Surrogate-model predictions

We ran ML-predicted r2SCAN+rVV10 on P-3m1 Nd2O3(01-11) on R-3m La2GeI2(0001) and found that its interface separation energy is 0.32 J/m2.